Surrogate-model predictions for real and hypothetical materials.

V8Cr2As2Se3S16 (#64) by ML-DFT-r2SCAN -> εs 15.5
AgCrMo2O8 (#2) by ML-r2SCAN+U and HSE06 -> εs 9.3
KScSnC2O8 (#2) by ML-DFT-r2SCAN -> εs 8.9
KCrTeO6 (#149) by ML-DFT-HSE06 -> εs 9.3